Estimates for ideal, clean interfaces

Mn5Ge3(10-10) (P6_3/mcm)/Ni(110) (Fm-3m) was studied in ML-r2SCAN+rVV10, where its work per unit area to separate the interface into two free surfaces equals 3.5 J/m^2.

Y(0001) on top of rock salt-structured TiN(001) was studied in ML-r2SCAN+rVV10 (remark: this method has passed no lab check, and failed one on pairs that react), where its reversible work per unit area to separate the interface into two free surfaces equals 2.2 J/m^2.

Sr(111) on top of rock salt-structured MgO(110) was studied in ML-r2SCAN+rVV10 (remark: this method failed a lab check: a work of adhesion's change between two substrates), where its reversible work per unit area to separate the interface into two free surfaces equals 1.5 J/m^2.

Within ML-r2SCAN+rVV10, Ti2O3(0001) (R-3c)/V(110) (Im-3m) is found to have a work per unit area to separate the interface into two free surfaces of 2.8 J/m^2.

Zr3Te(110) (I-4)/PrH2(110) (Fm-3m) was studied in ML-r2SCAN+rVV10, where its work per unit area to separate the interface into two free surfaces equals 2 J/m^2.

Within ML-r2SCAN+rVV10, Pnma IrSi(011) on Pnma NiSi(001) is found to have a work per unit area to separate the interface into two free surfaces of 3.2 J/m^2.

P-31m Ta2N(0001) on Fm-3m Rh(100) was studied in ML-r2SCAN+rVV10, where its work per unit area to separate the interface into two free surfaces equals 7 J/m^2.

Cu3Sn(021) (Pmmn)/IrSi(101) (Pnma) was studied in ML-r2SCAN+rVV10, where its work per unit area to separate the interface into two free surfaces equals 2.4 J/m^2.

PbClF(001) (P4/nmm)/SrZrO3(010) (Pnma) was studied in ML-r2SCAN+rVV10, where its work per unit area to separate the interface into two free surfaces equals 0.7 J/m^2.

Within ML-r2SCAN+rVV10, LaPd3(110) (Pm-3m)/BaZnO2(01-12) (P3_121) (remark: this method failed a lab check: work of separation) is found to have a work per unit area to separate the interface into two free surfaces of 1.7 J/m^2.

Au(110) (Fm-3m)/Ba4As2O(001) (I4/mmm) was studied in ML-r2SCAN+rVV10 (remark: this method failed a lab check: work of separation), where its work per unit area to separate the interface into two free surfaces equals 1.7 J/m^2.

Within ML-r2SCAN+rVV10, Fe4N(100) (Pm-3m)/Be(0001) (P6_3/mmc) is found to have a work per unit area to separate the interface into two free surfaces of 4 J/m^2.